These calculated values have been blurred a little, so none is exact

At the approximate hybrid DFT (HSE06) level, Zn diffusing interstitially in bixbyite Y2O3 (neutral charge state) (remark: In r2SCAN a form with the displaced host atom further from the guest, or the host further rearranged, lies up to 0.4 eV below the lowest compact form) shows a barrier to long-range migration in three dimensions of 0.16 eV.